| Formula | Symmetry | Functional | Remark | Result |
|---|---|---|---|---|
| (310) AgLa<sub>2</sub>Si<sub>2</sub> surface | P4/mbm | ML-DFT (r2SCAN) | - | WF 3.2 eV |
| Sr<sub>6</sub>Ti<sub>6</sub>Ge<sub>3</sub>C<sub>10</sub> | P-3m1 | ML-DFT (r2SCAN) | - | bulk modulus K 96 GPa |
| Y<sub>3</sub>Co<sub>3</sub>Al | Cmcm | ML-DFT (r2SCAN) | - | formation energy per atom -0.2 eV atom⁻¹ |
| NaBr(100) on top of Gd<sub>3</sub>BiO<sub>3</sub>(100) | - | ML-r2SCAN+rVV10 with HSE06 band edges | 4f levels left out | valence-band edge of the film above that of the substrate -5.2 eV |